Estimates for ideal, clean interfaces

| crystal | functional | remark | work of separation W_sep [J/m^2] |
|---|---|---|---|
| orthorhombic YCuS2(100)/orthorhombic AgCu2PS4(010) interface | surrogate r²SCAN+rVV10 | - | 0.7 |
| delafossite PtCoO2(0001)/cubic YSe(100) interface | surrogate r²SCAN+rVV10 | - | 4.5 |
| trigonal Se(10-10)/orthorhombic Cs2S3(110) interface | surrogate r²SCAN+rVV10 | - | 0.3 |
| hexagonal Ru(10-10)/cubic SrF2(110) interface | surrogate r²SCAN+rVV10 | this method failed a lab check: work of separation | 0.7 |
| tetragonal WSi2(001)/cubic BeSe(110) interface | surrogate r²SCAN+rVV10 | this method failed a lab check: work of separation | 0.8 |
| orthorhombic YGe3(010)/cubic ZnAl2O4(100) interface | surrogate r²SCAN+rVV10 | this method failed a lab check: work of separation | 3 |
| hexagonal TaS2(0001)/trigonal GeO2(10-10) interface | surrogate r²SCAN+rVV10 | this method failed a lab check: work of separation | 0.6 |
| bcc Nb(110)/orthorhombic PtO2(100) interface | surrogate r²SCAN+rVV10 | this method failed a lab check: work of separation | 5.6 |
| P63/mcm Hf5Ge3(10-11) on R-3m RbTmS2(10-14) | surrogate r²SCAN+rVV10 | this method failed a lab check: work of separation | 1.6 |
| trigonal GaPO4(10-10)/cubic K2Se(111) interface | surrogate r²SCAN+rVV10 | - | 0.5 |
| hexagonal CaAgAs(10-10)/rhombohedral KLaS2(10-11) interface | surrogate r²SCAN+rVV10 | - | 1 |
| tetragonal GeO2(100)/tetragonal SrS2(001) interface | surrogate r²SCAN+rVV10 | - | 0.9 |
| Pm-3n W(111) on R-3m BaGeF6(11-20) | surrogate r²SCAN+rVV10 | this method failed a lab check: work of separation | 1.1 |
| tetragonal Cr5B3(112)/hexagonal Zr(10-10) interface | surrogate r²SCAN+rVV10 | - | 4.8 |
| antifluorite Ir2P(100)/cubic MgSe2(100) interface | surrogate r²SCAN+rVV10 | this method failed a lab check: work of separation | 2.4 |
| hexagonal K3P(0001)/rhombohedral MgPdF6(0001) interface | surrogate r²SCAN+rVV10 | - | 2.4 |
| cubic ZrN(100)/fluorite-type DyH2(110) interface | surrogate r²SCAN+rVV10 | - | 1.5 |
| tetragonal Sn(100)/cubic C(110) interface | surrogate r²SCAN+rVV10 | this method failed a lab check: work of separation | 2.4 |
| orthorhombic LaRh(010)/tetragonal SrGa4(112) interface | surrogate r²SCAN+rVV10 | - | 1.5 |
| P6/mmm TaB2(10-12) on Pm-3m NbRh3(100) | surrogate r²SCAN+rVV10 | - | 4.7 |
| hexagonal Mg(10-10)/4H SiC(10-10) interface | surrogate r²SCAN+rVV10 | this method failed a lab check: work of separation | 2.5 |
| Ni(111) bonded to Ga-terminated Ti2GaC(0001) | surrogate r²SCAN+rVV10 | this method has passed no lab check, and failed one on pairs that react | 4.3 |
| TiSi2(001) [Cmcm]/rhombohedral SrZrN2(10-14) interface | surrogate r²SCAN+rVV10 | this method failed a lab check: work of separation | 1.2 |
| NaCl-type NaH(100)/orthorhombic Ag2SiO3(010) interface | surrogate r²SCAN+rVV10 | - | 1.3 |